Rough figures, taken from calculations and perturbed at random

approximate HSE06 gives a vacant O site paired with an interstitial H atom at nearest-neighbour distance in α-Al2O3 (remark: the atom fills the vacancy) an association energy for v_O(0) + H_i(+1) → v_O–H_i(+1) of 2.94 eV. approximate HSE06 predicts that the nearest-neighbour pair of an interstitial F atom and Cl substituting for C in 4H-SiC has an energy gain upon Cl_C(+2) + F_i(-1) → Cl_C–F_i(+1) of 1.61 eV.